Provenance: each value below was estimated by a machine-learned model emulating the named method, and none was calculated or measured. Some random noise has been added.

Note on the interface between CoAl(110) and Mo-terminated Mo3Si(001) (A15 structure) containing O at 0.17 monolayer coverage (remark: this method has passed no lab check, and failed one on pairs that react): relaxed separation energy per unit area with ML-predicted r2SCAN+rVV10 is about 2.78 J m⁻².
[ML-predicted r²SCAN] The work of separation (relaxed separated slabs minus the joined interface, per unit area, with the impurity on its preferred side) for the CuAu(101)/HfO2(101) (tetragonal zirconia structure) boundary decorated with 5.6 atoms/nm² of B (remark: not checked against measurements) is about 0.74 J m⁻².
For tantalum at the hafnium position next to sulfur at the oxygen position (TaHf–SO) in m-HfO2, the binding energy (positive if they attract) (between neutral defects) at the ML-predicted HSE level of theory is 0.0 eV.
The ML-predicted r²SCAN number for the work of separation of Sr-terminated SrMoO3(001) (cubic perovskite structure) coated with Cu(001), with a sheet density of 8.9e14 H atoms per cm² at the boundary (remark: not checked against measurements) is 0.80 J m⁻².
Our ML-predicted r²SCAN estimate of the segregation energy (energy change on moving the dopant from inside the semiconductor to its most stable interface site) for substitutional Be at the plane of contact between RhSi (FeSi type) and Ge(100) (remark: an idealized interface) is about -0.88 eV.
Method: ML-predicted HSE; property: binding energy (positive if they attract) (between neutral defects); structure: the calcium–scandium complex (Ca_Si–Sc_i) in Si (silicon); value: 2.93 eV.
For Ag at the N position adjacent to Sb at the O position in sinoite (disilicon dinitride oxide), ML-predicted HSE gives the E_bind for neutral pair from neutral constituents (isolated defects minus complex) as about 1.5 eV.
In ML-predicted r²SCAN, the impurity-modified work of separation associated with CuAu(101) on Cu2O(111) (cuprite structure) with 4.3e14 Mn atoms per square centimetre between them (remark: not checked against measurements) is 1.8 J m⁻².
ML-predicted HSE predicts the Eb for neutral defects (energy cost of separating the pair) for a complex of a tungsten interstitial defect and a lanthanum-for-beryllium substitution in bromellite (BeO) to be about -0.2 eV.
ML-predicted r²SCAN segregation energy (best interface site versus semiconductor bulk, negative values favour pile-up) for an interface between Sc3Si5 and SiGe(110) containing the Au interstitial (remark: an idealized interface): about -2.7 eV.
System: the Mn–Ta complex (Mnᵢ–Ta_Si) in silicon; functional: ML-predicted HSE; binding energy (neutral defects, > 0 is attractive): 2.3 eV.
What does ML-predicted HSE give for the pair binding energy for neutral pair from neutral constituents (positive if bound) of the H_F–P_F pair in fluorite CaF2? about 2.0 eV.
For reference, the ML-predicted r2SCAN+rVV10 work of separation (relaxed separated slabs minus the joined interface, per unit area, with the impurity on its preferred side) for Ga(010) deposited over Cl at 1.38 monolayer coverage on WSi2(101) (molybdenum disilicide structure) (remark: this method has passed no lab check, and failed one on pairs that react) is about 1.8 J m⁻².
Using ML-predicted r²SCAN, we find that the bulk-to-interface segregation energy for Mo at an interstitial site in the interfacial region of Na (bcc)/Si(100) (remark: an idealized interface) is about -1.20 eV.
The ML-predicted HSE functional places the Eb (neutral defects, energy released on pairing) for interstitial vanadium next to interstitial Zn in diamond-cubic Ge (Fd-3m) at 1.1 eV.
Next is the Cu/SiGe(110) heterointerface hosting the Mo_i defect (remark: an idealized interface), where ML-predicted r²SCAN puts the solute segregation energy (energy with the dopant at its preferred interface site less that with it in the semiconductor) at about -1.4 eV.
Here the segregation energy per dopant atom for one Be atom in place of a host Si atom where AuCu3 (relaxed from COD 9013496) meets Si(100) (remark: an idealized interface) is given by ML-predicted r²SCAN as -1.6 eV.
Using ML-predicted HSE, we find that the binding energy (neutral pair relative to its separate neutral parts, positive if bound) for the 1NN complex of an empty Mo lattice site with Ta occupying one Mo site in 1L-MoSe2 is about 0.8 eV.
